1. Mg2SnS4 in P4122: ML-r2SCAN energy of formation -1.16 eV/atom
2. Ba2Sr6Zn2AsPd8 in Pm: ML-r2SCAN energy of formation -0.68 eV/atom
3. Mg2LuWO6H5Se2 in Pm: ML-r2SCAN+rVV10 energy of formation -1.91 eV/atom
4. Zr2CaAg4OF12 in C2/m: ML-r2SCAN+rVV10 energy of formation -2.93 eV/atom
5. AlNi2Pd2Sb in I-42d: ML-r2SCAN energy of formation -0.43 eV/atom
6. Hg3Ba5O in P1: ML-r2SCAN+rVV10 energy of formation -0.99 eV/atom
7. In4ZnCdNa4Se4S6 in P21/m: ML-r2SCAN energy of formation -0.99 eV/atom
8. Sn2In2Ba in P4/nmm: ML-r2SCAN energy of formation -0.44 eV/atom